crystal & space group & theory & intrinsic resistivity at 300 K [μΩ cm] \\
\hline
Ni₃OsSi₄ & Pm, no. 6 & ML-r2SCAN meta-GGA & 28.2 \\
NbPdZn & Cmcm, no. 63 & ML-PBEsol + spin-orbit coupling & 18.7 \\
Ba₃Ge₅ & Cmcm, no. 63 & ML-r2SCAN meta-GGA & 121 \\
YRu₃Si₂ & P6/mmm, no. 191 & ML-r2SCAN meta-GGA & 28.9 \\
NbAl₂ & P6₃/mmc, no. 194 & ML-GGA-PBEsol & 32.4 \\
Sr2PuCr6NiS11 & Cmcm & ML-r2SCAN meta-GGA & 169 \\
Dy₂InS₄ & R3̄m, no. 166 & ML-PBEsol + spin-orbit coupling & 119 \\
Hf₂Co₃Si₄ & Amm2, no. 38 & ML-GGA-PBEsol & 47 \\